1. MgRh/F-terminated diamond (100) stack: ML-r²SCAN interfacial energy σ -3.01 J m⁻²